Task: estimate the ML-r2SCAN+rVV10 with HSE06 band edges result for an orthorhombic V₂B₃ (010)/PbFCl-type NdSF (001) Schottky contact (remark: this method failed a lab check; 4f levels left out).
Answer: Schottky barrier height for holes 2.25 eV

Q: What does ML-DFT-r2SCAN give for V₂RePt (Fm-3m, cubic)?
A: The J_s is 0.232 T.

Q: What does ML-DFT-HSE06 give for PtGe₂Se₆ (C2/m, monoclinic)?
A: The total magnetic moment per atom is 0.000 Bohr magnetons per atom.

Task: estimate the ML-r2SCAN shifted to the HSE06 gap result for K₃Tl₃PtO₈ (Pca2₁, orthorhombic).
Answer: long-wavelength Δn 0.216